Surrogate-model predictions

Compound  Case  Functional  Remark  Trap depth Ec − Et (8+/6+) [eV]
monoclinic HfO2  nearest-neighbor C_{O}–W_{Hf} pair  ML-predicted HSE  shallow levels aren't counted  4.36